Quick answer: Co2Nd2O5 has a room-temperature ML-estimated formation enthalpy of -2.7 eV/atom.
% AlZrRh2: ML-estimated formation enthalpy per atom = -1.03 eV/atom
In what follows, the ML-estimated enthalpy of formation from the elements of Sn3O is taken as -0.59 eV atom⁻¹.
The room-temperature ML-estimated enthalpy of formation from the elements for Hf6SmN9 is approximately -1.89 eV per atom.
# room-temperature ML-estimated formation enthalpy per atom for Sc1.7Cu0.3
value = '-0.11 eV per atom'
% TlSb2: ML-estimated ΔH_f = 0.05 eV per atom
Actually the ML-estimated heat of formation of Mo1.52Pt0.48 is -0.15 eV/atom.